Estimated by a model fitted to DFT

crystal & space group & system & theory & binding energy (positive if bound) for Fermi level at the valence band maximum [eV] \\
\hline
quartz (silicon(IV) oxide) & P3₂21, trigonal & Al_{Si}-Oᵢ complex & ML-HSE & 1.77 \\